A fitted model's guesses for possibly hypothetical materials (not simulated directly):

compound & space group & case & functional & remark & result \\
\hline
RbHoS$_{2}$ & R$\bar{3}$m & 300 K & ML-r2SCAN+rVV10 & - & lattice contribution to thermal conductivity in the isotopically pure limit 4.7 W/m·K \\
InP/ZnTe$_{0.3125}$Se$_{0.6875}$ heterojunction, strained to In$_{0.125}$Ga$_{0.875}$P (001) & - & - & ML-HSE06 + spin-orbit coupling & this method failed a lab check & valence-band offset (InP minus ZnSe$_{0.6875}$Te$_{0.3125}$) 0.00 eV \\
(BaO)$_{0.93}$(Al$_{2}$O$_{3}$)$_{0.07}$ glass & - & - & ML-r2SCAN+rVV10 & a learned potential made the glass & Young modulus 40.6 GPa \\
Ga$_{0.5625}$In$_{0.4375}$As/In$_{0.125}$Al$_{0.75}$Ga$_{0.125}$As$_{0.625}$Sb$_{0.375}$ heterojunction, strained to GaAs (001) & - & - & ML-HSE06 + spin-orbit coupling & this method failed a lab check & valence-band offset (In$_{0.4375}$Ga$_{0.5625}$As minus In$_{0.125}$Al$_{0.75}$Ga$_{0.125}$As$_{0.625}$Sb$_{0.375}$) -0.12 eV \\